# Values estimated by a neural network for known or invented materials

We ran ML-DFT (r2SCAN) on Rb2HgCd2Te4 [C2/c] and found that its shear modulus is 8 GPa.
When Cu3Ta7O20 [Cmmm] is calculated with ML-DFT (r2SCAN), the shear modulus is 88 GPa.
We ran ML-hybrid DFT (HSE06) on KBi5S8 [Cm] and found that its shear modulus is 14 GPa.
We ran ML-DFT (r2SCAN) on Sm3PtAu2Al3 [P-62m] and found that its shear modulus is 37 GPa.
When C8H10N6O2 [P21/c] is calculated with ML-DFT (r2SCAN), the shear modulus is 7 GPa.
When Ti6AuBi [Pm-3] is calculated with ML-DFT (r2SCAN), the shear modulus is 71 GPa.
When ReIn3 [R-3m] is calculated with ML-DFT (r2SCAN), the shear modulus is 37 GPa.
We ran ML-r²SCAN+U+rVV10 on (NH4)2MnF6 [P63mc] and found that its shear modulus is 16 GPa.